{"formula": "orthorhombic disilicon dinitride oxide (100)/trirutile magnesium antimonate (101) heterostructure", "xc": "ML-r2SCAN+rVV10 with HSE06 band edges", "valence offset (film less substrate) [eV]": 1.03}